Estimates, from a fitted model

ML-estimated band gap [eV]:
Cu₁.₈₅Zn₁.₀₄₅Cd₀.₀₅₅SnS₄.₁ is 1.49
K₂Si₂Hg₃S₈ is 2.87
Se4Cl2O15 is 4.07
Mn0.9Sr0.1Bi2S4 is 0.86
Ge₀.₃₅TePb₀.₆₅ is 0.42
Ag₅RbTe₃ is 0.61
BaLi2SiS4 is 4.22
Ca5Ga4Se10 is 2.30
ZnTiI₆ is 1.42
RbB5PbO9 is 3.13
K₂HgSe₁.₅S₀.₅H₄O₂ is 2.40
Sn₃Rb₁.₉₇K₀.₀₃Bi₅S₁₀ [Pnnm, no. 58] is 1.10
Cd₃H₉W₃NO₁₆ is 3.90
PMnN₃ is 3.30
Ag₀.₉₀₉₄Li₀.₀₁₈₆Na₂.₀₇YCl₆ is 4.73
Al₃CuP₂Se₂ is 2.18
Ag₂In₅Tl₆Sc₃Se₁₆ is 1.29
Ce₂LiBa₂H₂N₅ is 2.08
NiFeSrPF₁₁ is 4.08
MnCs₄Cl₆ is 5.41
Sb₂WSe₆ is 0.95
BiHfRbTe₄ is 0.54
LiSi₂BiO₆ is 4.23
BaCaGeO3.88S0.12 is 4.77
Tb₀.₀₆Tl₁.₉₄O₃ is 2.26
Gd2Ti2CN2Cl4 is 1.16
SiPbS₃ is 2.63
Rb₃Bi₁.₅₅Sb₀.₄₅F₉ is 4.58
CuCr₂CePS₈ is 1.26
Sb3As9AuS12Cl21 is 2.12
NaCe₂Te₅Ag₃ [Cmcm, no. 63] is 0.99
Zn₂.₁₇Cd₀.₈₃P₂ is 1.10